ML-DFT-r2SCAN predicts that RhCo2 (R-3m) has an elastic constant (C44) of 81.7 GPa.